Estimates, from a fitted model

For each compound: ML-estimated band gap [eV]; ML-estimated Young's modulus [GPa]
Nd6Hg(SnS7)2 2.14, 74
Ba0.5Sr0.5Si2 1.17, 75
CrSnTe3 (space group #148) 0.20, 41.5
Ca2.81Gd1.19Bi3 0.21, 62
Na2CoSn3S8 1.59, 41.5
Cu1.99Ag0.01MnSnSe4 1.22, 54
Au0.85Si0.15In5Te8 0.73, 37.1
Ca12Ge17(B4O29)2 5.46, 129
Sr2Bi1.8Tm0.2S3O2 (space group P21/c) 1.79, 61
Cd6PS5Cl (space group #216) 2.10, 52
Li0.79Ag0.21AlSe2 3.32, 47.8
I2O7 3.11, 58
Ge0.2Te0.11Pb0.89Se0.8 0.46, 46.3
Ca0.08Zn0.92O (space group #186) 3.31, 103
TaK3Se4 (space group P-43m) 2.69, 15.9
In0.05Sb0.95I3 2.03, 16.5
LaGe4P12 1.24, 88
PdSnS3 1.57, 43.3
Na2ZnTe2 2.54, 26.5
AlEr2S4 2.80, 76
TmBr3 (thulium(III) bromide) 5.11, 23.1
KBaF3 10.03, 49.2
BaSc2S4 (space group #227) 2.36, 91
KEuSnO4 (space group #4) 3.31, 113
BaNiBrF 2.61, 52
CoSi2Sb2O8 3.23, 89
Pr0.6Nd0.4PS 1.18, 104
Mo2TeBr2 1.47, 30.6
Ga2SiPbSe5.52Te0.48 1.99, 43.3
Cu2P0.03Ge0.97Se3 (space group Imm2) 0.92, 64
TbVS0.2O3.8 1.92, 149
CaSbO2Br 3.59, 53